# Output of a DFT surrogate

Compound	Space group	Theory	Remark	Highest-frequency Γ mode without LO–TO splitting [cm⁻¹]
Sr16HgHf7O32	P2/m	ML-r²SCAN	without LO-TO splitting	746